{"formula": "InAs–Ga0.5In0.5As heterointerface, strained to InP (110)", "xc": "ML-HSE06 + SOC", "remark": "this method failed a lab check", "ΔE_c (In0.5Ga0.5As relative to InAs) [eV]": 0.09}
{"formula": "amorphous 85.7SrO·14.3Ta2O5", "xc": "ML-r2SCAN+rVV10", "remark": "a learned potential made the glass", "energy of formation from the elements [eV atom⁻¹]": -3.17}
{"formula": "Pt3Zr3Sb4", "sg": "No. 220", "case": "substitutional Bi on the Pt site", "xc": "an ML model of the study of a defect (r2SCAN, against HSE06's band edges)", "remark": "further charges may be stable", "energy of formation of the defect with the Fermi energy at the gap centre, in the growth limit that favours it [eV]": 3.94}
{"formula": "single-layer Sb2Te3 on a TiSe2 electrode", "xc": "ML-r2SCAN+rVV10", "unrelaxed work of separation W_sep [J/m^2]": 0.27}
{"formula": "(0 6 1) AuPt2CuO6 surface", "sg": "No. 65", "xc": "ML-r2SCAN+U", "surface energy σ [J/m^2]": 1.14}
{"formula": "single-layer PtTe2 on a Pt(110) electrode", "xc": "ML-r2SCAN+rVV10", "unrelaxed work of separation W_sep [J/m^2]": 2.17}
{"formula": "Fe(100)/Na(110) interface", "xc": "ML-r2SCAN+rVV10", "remark": "this method failed a lab check", "W_sep [J/m^2]": 1.00}
{"formula": "amorphous Bi48Mg44Nb8 oxide", "xc": "ML-r2SCAN with HSE06's shift", "remark": "a learned potential made the glass; this method failed a lab check", "predicted band gap energy by the Tauc method [eV]": 3.44}